Estimates, from a fitted model

Columns: ML-estimated work function [eV]; ML-estimated melting point T_m [K]; ML-estimated Debye temperature [kelvin]; ML-estimated enthalpy of formation ΔH_f [eV/atom]; ML-estimated heat conductivity [W/(cm K)]
PbBi1.41Sb0.59Te4, 5.12, 870, 160, -0.22, 0.0090
ErGa6 (Pm-3m), 4.09, 860, 280, -0.32, 0.221
Li0.7Nb0.3, 3.02, 850, 320, 0.12, 0.296
Ag2V3KI6O24, 5.75, 750, 260, -0.9, 0.0095
AgScS2 (R3m), 5.00, 1500, 260, -1.4, 0.0139
Hf2B3 (Cmcm, no. 63), 3.92, 3100, 610, -1.0, 0.61
ZrTe8Al4, 5.06, 1200, 190, -0.72, 0.0102
Ta0.14CW0.86 (Fm-3m, no. 225), 4.84, 3100, 610, -0.21, 0.388
SbAu3, 4.84, 860, 140, 0.00, 0.237
In4TeS7, 5.14, 1100, 220, -0.58, 0.0097
As0.988Se0.012, 4.77, 840, 260, 0.00, 0.091
CH6Sb0.05N0.95GeBr3, 4.82, 430, 170, -0.42, 0.0102
In0.2Rh0.8N, 4.83, 1600, 440, 0.05, 0.218
K0.06Na0.94VO2, 3.21, 1800, 580, -2.4, 0.075
La0.3Sr0.7B6, 2.53, 2800, 820, -0.45, 0.243
S4Sn3, 4.67, 970, 220, -0.51, 0.0113